R-3 La4Ti3O12(10-14) on I41/amd In2S3(001) by ML-r2SCAN+rVV10 (remark: this method failed a lab check) → ideal work of separation (W_sep) 1.05 J m⁻²
YOF(0001) with a hexagonal MoTe₂(0001) overlayer by ML-r2SCAN+rVV10 (remark: this method failed a lab check) → ideal work of separation (W_sep) 0.29 J m⁻²
ZrSiSe(001) with a TaB₂(101̄2) overlayer by ML-r2SCAN+rVV10 (remark: this method failed a lab check) → ideal work of separation (W_sep) 1.67 J m⁻²
Cu₂SiSe₃(010) with an AlB₂(101̄2) overlayer by ML-r2SCAN+rVV10 (remark: this method failed a lab check) → ideal work of separation (W_sep) 1.34 J m⁻²
I4/mmm Y2BiO2(101) on P-3m1 Rb2PtC2(10-10) by ML-r2SCAN+rVV10 (remark: this method failed a lab check) → ideal work of separation (W_sep) 0.61 J m⁻²
AlN(0001)A with a WS₂(0001) overlayer by ML-r2SCAN+rVV10 (remark: this method failed a lab check) → ideal work of separation (W_sep) 0.63 J m⁻²
NiSi₃P₄(101) with a Cu(111) overlayer by ML-r2SCAN+rVV10 (remark: this method failed a lab check) → ideal work of separation (W_sep) 2.24 J m⁻²
trigonal SiO₂(101̄0) with a V₅Si₃(110) overlayer by ML-r2SCAN+rVV10 (remark: this method failed a lab check) → ideal work of separation (W_sep) 3.29 J m⁻²
Ir(100) with a SnTe(100) overlayer, coincidence cell 3 by ML-r2SCAN+rVV10 (remark: this method failed a lab check) → ideal work of separation (W_sep) 2.92 J m⁻²
Ba₂ZrS₄(001) with a BaMg₂Bi₂(0001) overlayer by ML-r2SCAN+rVV10 (remark: this method failed a lab check) → ideal work of separation (W_sep) 0.74 J m⁻²
CaO₂H₂(0001) with an AcBr₃(101̄0) overlayer by ML-r2SCAN+rVV10 (remark: this method failed a lab check) → ideal work of separation (W_sep) 0.13 J m⁻²
I4/mmm TiH2(101) on Fm-3m HfO2(111) by ML-r2SCAN+rVV10 (remark: this method failed a lab check) → ideal work of separation (W_sep) 1.20 J m⁻²